| Compound | Space group | System | Theory | Remark | Result |
|---|---|---|---|---|---|
| β-Ga1.25Al0.75O3/β-Ga1.75In0.25O3 heterostructure (substrate: β-In0.25Ga1.75O3(010)) | - | - | an ML model of a dielectric-dependent hybrid + spin-orbit coupling | this method failed a lab check | valence band offset Ev(β-Al0.75Ga1.25O3) − Ev(β-In0.25Ga1.75O3) 0.08 eV |
| a-SiBOxNy (Si:B = 87:13, O:N = 75:25) | - | - | ML-r2SCAN meta-GGA | a learned potential made the glass | static dielectric constant 4.61 |
| Ba5Sn2O9 | I4/mmm | temperature: 300 | ML-r2SCAN meta-GGA | - | isotopically pure average lattice thermal conductivity at 300 K (r2SCAN, BTE) 3.8 W m-1 K-1 |
| HfZr3Be16N16 | P21/m | - | ML-HSE06 hybrid DFT | - | predicted E_gap 2.61 eV |
| amorphous In54N28Zr18 oxide | - | - | ML-r2SCAN+rVV10 | a learned potential made the glass | elastic modulus (E) 97 GPa |
| NaNb6AgO16 | P3m1 | - | ML-r2SCAN meta-GGA | without LO-TO splitting | highest Γ-point phonon frequency 938 cm-1 |
| PtAl(110) [P2_13] deposited on YOF(0001) [R-3m], fit 2 | - | - | ML-r2SCAN+rVV10 | this method failed a lab check | work per unit area to separate the interface into two free surfaces 0.57 J/m² |
| Be9C3N2 | P2/m | - | ML-r2SCAN meta-GGA | - | isotopically pure average lattice thermal conductivity at 300 K (r2SCAN, BTE) 29.6 W m-1 K-1 |
| TaCo2Te2 | Pnma | (001) surface | ML-RPBE | - | hydrogen adsorption energy calculated with the RPBE functional 0.40 eV |
| Ba2Ca2Tb4Mg2Cl2O11 | P-1 | - | ML-r2SCAN meta-GGA | - | ion-clamped dielectric constant 3.77 |
| Nb5Ge2As | I4/mcm | (102) surface | an ML model of the study of adsorption in HSE06 (starting from r2SCAN's structures) | - | energy of adsorption of CO from the Heyd–Scuseria–Ernzerhof (HSE06) functional -2.45 eV |
| Ti3NbGe2 | Pm | - | ML-r2SCAN meta-GGA | - | formation energy per atom -0.65 eV/atom |
| La5NbRhO5 | Cm | (010) surface | ML-r2SCAN meta-GGA | - | E_vac − EF 2.30 eV |
| Y2Sc2SnSiO | P4/nmm | - | ML-GGA-PBEsol | - | formation energy per atom -1.49 eV/atom |
| Ta5Ti3O12 | P1 | (010) surface | ML-r2SCAN meta-GGA | - | surface energy γ 1.20 J/m² |
| C6H20N4Ge | P-1 | - | ML-r2SCAN+rVV10 | - | effective mass of a hole (m*h) 7.0 m_e |
| Ga0.3125In0.6875As/In0.3125Ga0.6875As0.75Sb0.25 heterostructure (substrate: InP(001)) | - | - | ML-HSE06 + spin-orbit coupling | this method failed a lab check | conduction band offset Ec(In0.3125Ga0.6875As0.75Sb0.25) − Ec(In0.6875Ga0.3125As) 0.24 eV |
| Ca16Te12S3O | P2_1 | - | ML-r2SCAN meta-GGA | - | bulk elastic modulus 39.9 GPa |
| Nb6Al3Ga8Ag2 | R3 | - | ML-r2SCAN meta-GGA | - | formation energy per atom -0.28 eV/atom |
| Zr2Cr3Fe | R-3m | (11-23) surface | ML-DFT-LDA | - | E_vac − EF 4.15 eV |
| Si2Se | P-3m1 | - | ML-PBEsol + spin-orbit coupling | - | ρ(300 K) 41.4 uOhm cm |
| Cs4Zr3Se14 | C2/c | (31-1) surface | ML-r2SCAN+rVV10 | - | surface energy γ 0.27 J/m² |
| CuAl2/GaN(0001) Schottky contact | - | - | ML-r2SCAN with HSE06 band edges | this method failed a lab check | φBn 0.42 eV |
| NbSe2(0001) [P6_3/mmc] deposited on TiSb2(101) [I4/mcm], fit 2 | - | - | ML-r2SCAN+rVV10 | this method failed a lab check | work per unit area to separate the interface into two free surfaces 0.90 J/m² |